# Machine-learning estimates for real and hypothetical materials

Calculations on BaAc2Si2O8 (space group R-3m) with ML-r2SCAN+rVV10 yield an ε(0) of 20.2.
Calculations on Sr3MgSb2O9 (space group P63/mmc, No. 194) with ML-r2SCAN yield an ε(0) of 20.8.
Calculations on Ba3Ge6O7(TiN2)2N4 (space group P1, No. 1) with ML-PBE0 yield an ε(0) of 15.8.
Calculations on SrPbTi2O6 (space group Amm2, No. 38) with ML-r2SCANh yield an ε(0) of 39.8.
With ML-r2SCAN+U, we obtain for Li2Sc5Ag3O10 (space group P63/mmc, No. 194) an ε(0) of 14.0.
With ML-r2SCAN and HSE06, we obtain for Pb4AlSbO8 (space group Cmmm) an ε(0) of 42.7.
With ML-r2SCAN, we obtain for TaAlO4 (space group P-1, No. 2) an ε(0) of 14.0.
With ML-r2SCAN, we obtain for Na2ScGe4O10F (space group I4/m) an ε(0) of 9.5.
Calculations on GaGeO3 (space group P-4m2) with ML-r2SCAN+U and HSE06 yield an ε(0) of 8.4.
Calculations on Ca2GeAs2 (space group P21/c, No. 14) with ML-r2SCAN yield an ε(0) of 17.3.
Calculations on BiZnCrO5 (space group P21/c) with ML-r2SCAN+U and HSE06 yield an ε(0) of 16.4.
With ML-r2SCAN and r2SCAN+rVV10, we obtain for BiGa2Ge4SbTe12 (space group P1, No. 1) an ε(0) of 22.4.